Estimates for ideal, clean interfaces

When ZnGeAs2 (100) on BaMoO4 (001) is calculated with surrogate r2SCAN+rVV10, the work of separation (WoS) is 0.68 J m-2.

When La (001) bonded to RuSi (110) (caesium chloride type) is calculated with surrogate r2SCAN+rVV10 (remark: this method has passed no lab check, and failed one on pairs that react), the interfacial cleavage energy is 2.54 J m-2.

When Cmcm CaPtO3(110) on Pnma CaTiO3(100) is calculated with surrogate r2SCAN+rVV10, the work of separation (WoS) is 3.25 J m-2.

We ran surrogate r2SCAN+rVV10 on TaIr3 (110) on hexagonal MoS2 (0001) (remark: this method failed a lab check: work of separation) and found that its work of separation (WoS) is 2.04 J m-2.

We ran surrogate r2SCAN+rVV10 on ScAl3 (100) on RuAl (100) and found that its work of separation (WoS) is 6.84 J m-2.

When XeF3 (10-1) on Bi2Se3 (0001) is calculated with surrogate r2SCAN+rVV10, the work of separation (WoS) is 0.15 J m-2.

When Pm-3m Ni3Si(111) on P63/mmc Re(0001) is calculated with surrogate r2SCAN+rVV10, the work of separation (WoS) is 4.88 J m-2.

We ran surrogate r2SCAN+rVV10 on PdCoO2 (01-15) on B13C2 (0001) and found that its work of separation (WoS) is 3.31 J m-2.

We ran surrogate r2SCAN+rVV10 on hexagonal NbN (10-12) on SrNb4O6 (001) and found that its work of separation (WoS) is 2.57 J m-2.

We ran surrogate r2SCAN+rVV10 on HfN (100) on TiSi (001) and found that its work of separation (WoS) is 2.46 J m-2.

We ran surrogate r2SCAN+rVV10 on C2/m TiO(201) on Pm-3m BaSnO3(100) (remark: this method failed a lab check: work of separation) and found that its work of separation (WoS) is 3.19 J m-2.

When Pnma Pt2Ge3(001) on P4/nmm LaOF(101) is calculated with surrogate r2SCAN+rVV10 (remark: this method failed a lab check: work of separation), the work of separation (WoS) is 0.9 J m-2.

We ran surrogate r2SCAN+rVV10 on NbIr (100) on WN (0001) and found that its work of separation (WoS) is 6.09 J m-2.

When TaIr3 (100) on Si (111) is calculated with surrogate r2SCAN+rVV10 (remark: this method failed a lab check: work of separation), the work of separation (WoS) is 4.52 J m-2.

When Pm-3m ScAl3(111) on P63/mmc Zr(10-11) is calculated with surrogate r2SCAN+rVV10, the work of separation (WoS) is 2.97 J m-2.

When hexagonal Co (10-10) on Ag (100) is calculated with surrogate r2SCAN+rVV10, the work of separation (WoS) is 2.49 J m-2.

When Ni2Si (101) on IrGe (101) is calculated with surrogate r2SCAN+rVV10, the work of separation (WoS) is 4.05 J m-2.

When Pnma Ni2Si(001) on Fm-3m TiC(100) is calculated with surrogate r2SCAN+rVV10, the work of separation (WoS) is 3.05 J m-2.

We ran surrogate r2SCAN+rVV10 on NiAs (10-10) on Ir3Si (001) and found that its work of separation (WoS) is 3.14 J m-2.

When Pd (111) bonded to ZrSi (111) (FeB type) is calculated with surrogate r2SCAN+rVV10 (remark: this method has passed no lab check, and failed one on pairs that react), the interfacial cleavage energy is 4.06 J m-2.

We ran surrogate r2SCAN+rVV10 on NdSb (100) on Hf3Si2 (100) and found that its work of separation (WoS) is 1.89 J m-2.

We ran surrogate r2SCAN+rVV10 on CdCl2 (0001) on Ge (100) and found that its work of separation (WoS) is 0.2 J m-2.

When Pnma PtSi(101) on Cmcm ScSi(111) is calculated with surrogate r2SCAN+rVV10, the work of separation (WoS) is 2.81 J m-2.

We ran surrogate r2SCAN+rVV10 on CuAu3 (100) on MoB2 (10-14) and found that its work of separation (WoS) is 2.95 J m-2.

When F-43m ZnS(100) on R-3 SbI3(10-11) is calculated with surrogate r2SCAN+rVV10, the work of separation (WoS) is 0.38 J m-2.

We ran surrogate r2SCAN+rVV10 on CoSi (110) on PdAs2 (100) and found that its work of separation (WoS) is 1.96 J m-2.

When PdCu3 (110) on RbLaO2 (10-14) is calculated with surrogate r2SCAN+rVV10 (remark: this method failed a lab check: work of separation), the work of separation (WoS) is 1.27 J m-2.

When Mg (0001) bonded to Sr-terminated SrZrO3 (010) (orthorhombic perovskite type) is calculated with surrogate r2SCAN+rVV10 (remark: this method failed a lab check: a work of adhesion's change between two substrates), the interfacial cleavage energy is 0.74 J m-2.

When Pm-3m HoRh(111) on Pnma SrHfO3(010) is calculated with surrogate r2SCAN+rVV10 (remark: this method failed a lab check: work of separation), the work of separation (WoS) is 2.04 J m-2.

We ran surrogate r2SCAN+rVV10 on PrPt2 (110) on Co2MnGa (110) and found that its work of separation (WoS) is 3.38 J m-2.

When Im-3m Ta(110) on P4/nmm AcOCl(001) is calculated with surrogate r2SCAN+rVV10 (remark: this method failed a lab check: work of separation), the work of separation (WoS) is 0.68 J m-2.

We ran surrogate r2SCAN+rVV10 on MgCu2 (100) on SmRh (100) and found that its work of separation (WoS) is 3.56 J m-2.